Estimated by a model fitted to DFT

{"formula": "bulk 2H-MoS2", "case": "Al atom occupying a Mo site paired with a H atom at an interstitial site", "xc": "ML-estimated HSE06", "remark": "shallow levels aren't counted", "transition level for -1/-2 relative to the VBM [eV]": 0.78}
{"formula": "silicon", "case": "complex of substitutional Al on the Si site and Pd occupying one Si site at nearest-neighbour separation", "xc": "ML-predicted HSE06", "remark": "shallow levels aren't counted", "(0/-1) level measured from the valence band maximum [eV]": 0.69}
{"formula": "β-Ga2O3", "case": "Na_Ga-C_i complex", "xc": "ML-predicted HSE06", "remark": "shallow levels aren't counted", "ε(0/-1) referenced to the valence band edge [eV]": 3.37}
{"formula": "beta-Si3N4", "case": "substitutional Ti on the Si site adjacent to a single Ti atom replacing Si", "xc": "ML-predicted HSE06", "neutral complex dissociation energy [eV]": 0.09}
{"formula": "CaF2", "sg": "Fm-3m", "case": "P at a site normally held by F paired with Sr on the Ca sublattice at nearest-neighbour distance", "xc": "ML-predicted HSE06", "remark": "shallow levels aren't counted", "transition level above valence band (+4/+2) [eV]": 2.92}
{"formula": "InGaZnO4", "sg": "P2/m", "case": "P_Zn-W_In complex, an ordered alloy", "xc": "ML-predicted HSE06", "complex binding energy for total charge +3 [eV]": -0.35}
{"formula": "zinc-blende GaAs", "case": "interstitial Hf atoms carrying total charge 0", "xc": "ML-estimated r2SCAN", "migration barrier [eV]": 1.58}
{"formula": "B3 AlAs", "case": "Zr occupying one Al site immediately neighbouring a vacancy on the Al sublattice", "xc": "surrogate HSE06", "defect-pair binding energy for Zr_Al(+1) + v_Al(-3) → Zr_Al–v_Al(-2) [eV]": 1.4}